Estimates, from a fitted model

# ML-estimated highest phonon frequency ω_max [cm⁻¹]; ML-estimated Debye θ [kelvins]
LiC₃: 2033, 570
Ni6SnMo2O13: 788, 496
Rb₁.₈Cs₀.₂PtI₆: 185, 108
TiTe4Ir (Pmn21): 251, 191
CsTi5LaO12: 916, 476
K₃Ti₃S₁₁: 499, 247
Zn(BeN)₂: 906, 767
rhombohedral TbFe₃B₃.₉₆Sc₀.₀₄O₁₂ (No. 155): 1295, 555
Ba2Ge3Ag: 223, 234
ordered Cs₀.₁₂₅Li₀.₈₇₅Ge: 444, 273
Rb2Ti3Gd2O10: 840, 442
FePrS₃: 358, 301
Li₄Nd₃Sn₄: 306, 279
Ru₂O₂: 523, 446
RhAgC2: 1332, 330
rhombohedral AgBO₂ (No. 166): 1392, 293